At the ML-r2SCAN+rVV10 level, a (01-12)-oriented Mg₃In₂S₆ surface in P-3m1, no. 164 (from the bulk band edges) shows an IP of 5.76 eV.
According to ML-HSE06, a (12-32)-oriented PtSn₃S₈ surface in R-3m, no. 166 (from the bulk band edges) has an IP of 6.82 eV.